Surrogate-model predictions for materials that may not exist (not calculations)

ML-DFT (r2SCAN) run on Ca4Al6O12S (I-43m), at 300 K finished: isotopically pure lattice thermal conductivity = 4.4 W/m-K
ML-r2SCAN+rVV10 run on glassy 73SnO2-16SiO2-11BaO (mol%) (remark: a learned potential made the glass) finished: mass per unit volume = 5.72 g/cc
ML-r2SCAN with HSE06 band edges run on Ca2SnO4 (Pbam), N incorporated on the O sublattice, defect formation energy minimized over growth conditions (remark: further charges may be stable) finished: formation energy for EF in the middle of the band gap = 2.85 eV
ML-r2SCAN+rVV10 run on R-3m PdCoO2(0001) on I4/mmm Th2N2Te(101), fit 2 (remark: this method failed a lab check) finished: ideal work of separation (W_sep) = 2.56 J/m2
ML-DFT (r2SCAN) run on Ca8CuZn2 (P2/m) finished: plasma frequency = 2.65 eV
ML-DFT (r2SCAN) run on FeB6Zn (P2/c) finished: plasma frequency = 1.72 eV
ML-r2SCAN+rVV10 run on Na6Lu2ZnCl14 (R-3) (remark: without LO-TO splitting) finished: top zone-centre optical mode = 284 cm-1
ML-r2SCAN+rVV10 with HSE06 band edges run on LiAlTe2 (I-42d), Si incorporated on the Al sublattice, defect formation energy minimized over growth conditions (remark: further charges may be stable) finished: formation energy for EF in the middle of the band gap = 0.85 eV
ML-r2SCAN with HSE06 band edges run on FeNi3/ZnO(0001) Schottky contact (remark: this method failed a lab check) finished: barrier height ΦBn = 0.55 eV
ML-DFT (r2SCAN) run on Pb4Sn2SbPO13 (C2), temperature: 300 finished: average LTC at 300 K excluding isotope scattering, from r2SCAN Boltzmann transport calculations = 0.85 W/m-K
ML-DFT (r2SCAN) run on ScCrY2C (P4/mmm) finished: formation energy per atom = -0.16 eV/atom
ML-r2SCAN+rVV10 with HSE06 band edges run on Tl(0001) on WO3(001) (monoclinic tungsten trioxide structure) finished: barrier height ΦBn = 0.28 eV